Estimated by a model fitted to DFT

Fm-3m AcH2(111) on Fm-3m La(111) by ML-predicted r²SCAN+rVV10 -> ideal work of separation 1.47 J m⁻²
Ir4Si5(001) (P21/m)/potassium tetrachloroplatinate (201) (P4/mmm) interface by ML-predicted r²SCAN+rVV10 (remark: this method failed a lab check: work of separation) -> ideal work of separation 0.73 J m⁻²
cubic BaMoO$_3$ (100) on top of cubic CaSe (100) by ML-predicted r²SCAN+rVV10 (remark: this method failed a lab check: work of separation) -> ideal work of separation 1.73 J m⁻²
antiperovskite Ti$_3$InN (111) on top of bcc Na (100) by ML-predicted r²SCAN+rVV10 -> ideal work of separation 1.14 J m⁻²
hexagonal LiO (0001) on top of rhombohedral Ba$_3$Nb$_2$O$_8$ (0001) by ML-predicted r²SCAN+rVV10 -> ideal work of separation 1.54 J m⁻²
tetragonal PdHg (101) on top of tetragonal Ta$_2$B (211) by ML-predicted r²SCAN+rVV10 -> ideal work of separation 3.08 J m⁻²
cubic CoSi$_2$ (110) on top of CsCl-type NdHg (110) by ML-predicted r²SCAN+rVV10 -> ideal work of separation 2.81 J m⁻²
tetragonal NiF$_2$ (100) on top of rhombohedral RbSmO$_2$ (0001) by ML-predicted r²SCAN+rVV10 -> ideal work of separation 0.31 J m⁻²
rhombohedral Sb (0001) on top of tetragonal V$_8$N (110) by ML-predicted r²SCAN+rVV10 -> ideal work of separation 2.93 J m⁻²
I4/mmm VNi3(001) on Fm-3m SrF2(110) by ML-predicted r²SCAN+rVV10 (remark: this method failed a lab check: work of separation) -> ideal work of separation 0.77 J m⁻²
fcc Au (111) on top of monoclinic Bi$_2$Se$_3$O$_{10}$ (110) by ML-predicted r²SCAN+rVV10 (remark: this method failed a lab check: work of separation) -> ideal work of separation 0.43 J m⁻²
hexagonal Cd (10$\bar{1}$1) on top of trigonal Sb$_2$Te (0001) by ML-predicted r²SCAN+rVV10 -> ideal work of separation 0.62 J m⁻²
orthorhombic CsCuO (110) on top of 1:2 ordered perovskite Ba$_3$MgNb$_2$O$_9$ (0001) by ML-predicted r²SCAN+rVV10 -> ideal work of separation 1.07 J m⁻²
trigonal SrMg$_2$N$_2$ (10$\bar{1}$1) on top of half-Heusler LiZnN (100) by ML-predicted r²SCAN+rVV10 -> ideal work of separation 1.99 J m⁻²
face-centered cubic Ag (100) on top of CaCu5-type YCo$_5$ (0001) by ML-predicted r²SCAN+rVV10 -> ideal work of separation 2.65 J m⁻²
rhombohedral Ba$_3$As$_2$O$_8$ (01$\bar{1}$2) on top of tetragonal AlInP$_2$ (100) [zincblende (110)] by ML-predicted r²SCAN+rVV10 -> ideal work of separation 1.37 J m⁻²
tetragonal TiAl (101) on top of γ-Sr$_2$GeSe$_4$ (010) by ML-predicted r²SCAN+rVV10 (remark: this method failed a lab check: work of separation) -> ideal work of separation 1.3 J m⁻²
Fm-3m Al(100) on Pa-3 PdAs2(100) by ML-predicted r²SCAN+rVV10 -> ideal work of separation 1.73 J m⁻²
cubic FeNi$_3$ (110) on top of tetragonal HfO$_2$ (100) by ML-predicted r²SCAN+rVV10 (remark: this method failed a lab check: work of separation) -> ideal work of separation 2.53 J m⁻²
monoclinic CuAl (001) on top of orthorhombic MoO$_3$ (100) by ML-predicted r²SCAN+rVV10 (remark: this method failed a lab check: work of separation) -> ideal work of separation 1.8 J m⁻²
orthorhombic KNbO$_3$ (100) on top of cubic Si (110) by ML-predicted r²SCAN+rVV10 -> ideal work of separation 0.9 J m⁻²
L21 Co$_2$FeAl (111) on top of zircon-type TbPO$_4$ (100) by ML-predicted r²SCAN+rVV10 (remark: this method failed a lab check: work of separation) -> ideal work of separation 1.21 J m⁻²
Cmcm BaPd(010) on Fm-3m CsH(110) by ML-predicted r²SCAN+rVV10 (remark: this method failed a lab check: work of separation) -> ideal work of separation 0.4 J m⁻²
Ag(111) on HfO2(110) (polar orthorhombic hafnia structure) by ML-predicted r²SCAN+rVV10 (remark: this method failed a lab check: a work of adhesion's change between two substrates) -> ideal work of separation 1 J m⁻²
fcc Pt (110) on top of cubic Ba$_3$SnO (110) by ML-predicted r²SCAN+rVV10 -> ideal work of separation 2.8 J m⁻²
hexagonal Nb$_4$AlC$_3$ (0001) on top of rhombohedral KLaTe$_2$ (0001) by ML-predicted r²SCAN+rVV10 (remark: this method failed a lab check: work of separation) -> ideal work of separation 0.26 J m⁻²
orthorhombic PdSi (011) on top of hexagonal Re (0001) by ML-predicted r²SCAN+rVV10 -> ideal work of separation 3.51 J m⁻²
Fm-3m Pb(100) on P63/mmc Ru(10-11) by ML-predicted r²SCAN+rVV10 -> ideal work of separation 2.71 J m⁻²
β-MoTe$_2$ (001) on top of cubic Rb$_2$PbCl$_6$ (111) by ML-predicted r²SCAN+rVV10 (remark: this method failed a lab check: work of separation) -> ideal work of separation 0.25 J m⁻²
P42/nmc ZrO2(100) on I4/mmm Ca2ZnN2(001) by ML-predicted r²SCAN+rVV10 -> ideal work of separation 1.95 J m⁻²
fcc Cu (111) on top of trigonal Ti$_3$O (10$\bar{1}$1) by ML-predicted r²SCAN+rVV10 -> ideal work of separation 3.37 J m⁻²
hexagonal GdInO$_3$ (10$\bar{1}$0) on top of cubic BaSnO$_3$ (100) by ML-predicted r²SCAN+rVV10 -> ideal work of separation 1.83 J m⁻²